Estimated by a model fitted to DFT

We ran ML-predicted r2SCAN+rVV10 on hexagonal V2GaC(0001) covered by hexagonal AuSn(0001) and found that its work of separation is 3.3 J/m².